Surrogate-model predictions

zinc-blende GaP, first-neighbour pair formed by the O_P substitutional defect and substitutional Ni on the Ga site
functional: ML-HSE06
E_B (neutral): 2.02 eV

2H-MoS2 in P63/mmc, Nb on Mo's site next to a vacancy of S
functional: ML-estimated HSE06
pair binding energy (Nb_Mo(-1) + v_S(0) → Nb_Mo–v_S(-1)): 0.06 eV

w-AlN, Sn replacing an Al atom beside S substituting for N
functional: ML-estimated HSE06
binding energy of the neutral pair: 2.07 eV

α-Al2O3, Re on Al's site next to interstitial C
functional: ML-HSE06
binding energy (positive if they attract) (Re_Al(+2) + C_i(+4) → Re_Al–C_i(+6)): -2.84 eV

diamond cubic Si in Fd-3m, defect pair of the vanadium interstitial and the chromium interstitial
functional: estimated HSE06
E_bind (positive means attraction) for Fermi level at the conduction band minimum: 1.11 eV

rhombohedral LaAlO3 in R-3c, C on Al's site next to Mg on Al's site
functional: estimated HSE06
binding energy for all-neutral constituents: 5.04 eV

hafnon (HfSiO4), Zn_Hf-H_i pair
functional: ML-HSE06
binding energy of the neutral pair: 6.34 eV

rutile GeO2, complex of a K_i interstitial and a N interstitial
functional: estimated HSE06
binding energy of the +4 complex: -0.58 eV